film of Bi(0001) on LiTaO3(10−10) by ML-r2SCAN+rVV10 with HSE06 band edges → barrier height Φ_Bn 1.58 eV